At the ML-HSE06 level, Sm2Zr2O7 (space group Fd-3m) shows an ε_inf of 4.12.

According to ML-HSE06, Y₂Ge₂O₇ (space group P4₁2₁2) has an ε_inf of 3.31.